{"compound": "cubic RbCl (100)/cubic CdS (100) heterointerface", "method": "ML-r2SCAN+rVV10 with HSE06 band edges", "valence-band edge of RbCl above that of CdS [eV]": -2.0}
{"compound": "In0.3125Al0.5Ga0.1875As/ZnMgSe (Zn fraction 0.625) interface, pseudomorphic on InP(001)", "method": "ML-HSE06 with spin–orbit coupling", "remark": "this method failed a lab check", "conduction-band edge of Zn0.625Mg0.375Se above that of In0.3125Al0.5Ga0.1875As [eV]": 0.1}